Values estimated by a neural network for materials that may not exist.

Crystal; Symmetry; System; Method; Ionization energy [eV]
Na2SiO3; Cmc21; (100) surface plane; ML-DFT (r2SCAN); 4.79
Mg2GaSbO6; P21/c; (11-3) surface plane; ML-DFT (r2SCAN); 6.80
Sb(TeO3)F; Pnma; (100) surface plane; ML-r2SCAN+D4; 6.37
Ca3V2O8; R-3m; (10-11) surface; ML-DFT (r2SCAN); 5.39
AgAlP2S6; Fdd2; (110) surface plane; ML-DFT (r2SCAN); 5.98
Ba24Sn21Ge3Bi32; P3m1; (11-20) surface plane; ML-DFT (r2SCAN); 3.65
GaP2O6; P21/c; (21-1) surface plane; ML-DFT (r2SCAN); 7.58
ZnCo3B8O16; P-4m2; (110) surface plane; ML-r2SCAN+U; 6.10
Ac2Hf2O5S2; P21/m; (102) surface plane; ML-DFT (r2SCAN); 5.14
barium manganese gallium sulfide (Ba2MnGaS4); I-4; (100) surface plane; ML-DFT (r2SCAN); 4.53
Rb3ReO5; P-1; (-111) surface; ML-r2SCAN+U; 4.17
Tl2SeF4; P4/mmm; (110) surface plane; ML-r2SCAN+rVV10; 5.59
ordered Cd0.5Zn0.5Se; P-4m2; (112) surface plane; ML-r2SCAN+rVV10; 5.95
Al4TiO8; C2/m; (20-1) surface; ML-DFT (r2SCAN); 8.41
Nb3O7F; Cmmm; (100) surface plane; ML-DFT (r2SCAN); 7.43
AsSi2; P21/c; (100) surface plane; ML-DFT (r2SCAN); 5.03
thorium titanium oxide (Th5TiO12); Pca21; (120) surface plane; ML-DFT (r2SCAN); 5.94
MgAs2O4; P42/mbc; (210) surface plane; ML-DFT (r2SCAN); 6.09
CsSnP2Se6; P312; (0001) surface plane; ML-r2SCAN+rVV10; 3.82
Sr2BeSi3B6S18; P422; (110) surface plane; ML-r2SCAN+rVV10; 5.56
RbAlTe2; I-42d; (110) surface; ML-r2SCAN+rVV10; 4.95
C6H6N2OS2; P21; (001) surface plane; ML-r2SCAN+rVV10; 5.37
ZnHfO3; R3c; (11-20) surface; ML-DFT (r2SCAN); 6.70
gallium titanium oxide (Ga2TiO5); P21/c; (10-2) surface plane; ML-DFT (r2SCAN); 7.47